Machine-learning estimates, not calculations

| compound | functional | remark | work of separation W_sep [J/m²] |
|---|---|---|---|
| Ba₃Nb₂O₈(011̄2) covered by AgLaOS(102) | ML-predicted r²SCAN+rVV10 | - | 0.9 |
| cubic GaN(110) covered by AgI(100) | ML-predicted r²SCAN+rVV10 | - | 0.5 |
| La₂Pd₂O₅(110) covered by Hf(0001) | ML-predicted r²SCAN+rVV10 | this method failed a lab check: work of separation | 4 |
| Cmce Ga(001) on I4/mmm MoSi2(101) | ML-predicted r²SCAN+rVV10 | - | 2.2 |